Estimated by a model fitted to DFT

* HfO2 (space group Pca21), Cr interstitial and one C atom in place of a host O atom side by side: surrogate HSE06 (remark: shallow levels aren't counted) transition level for +4/+2 relative to the VBM 2.5 eV